1. BaSr8CaSi4S8 (space group Pmn21): ML-hybrid DFT (HSE06) estimated bandgap 1.5 eV